Predictions of a model fitted to DFT for materials that may not exist:

crystal  space group  method  electron effective mass [m₀]
Cu3SbS3  Pnma  ML-r2SCAN  0.74
LaNd6ScCu2S14  P-1, No. 2  ML-r2SCAN  2.8
CsHfCrCl6  P-31m  ML-r2SCAN+U+rVV10  13.2
Na2CdBr4  Pbam, No. 55  ML-r2SCAN+rVV10  0.37